Surrogate-model predictions for possibly hypothetical materials (not first-principles results):

Within ML-r2SCAN, glassy Ge55Fe20S18Si7 (remark: a learned potential made the glass) is found to have a static dielectric constant of 21.3.

Within ML-r2SCAN, amorphous As29S6Se65 (remark: a learned potential made the glass) is found to have a static dielectric constant of 10.1.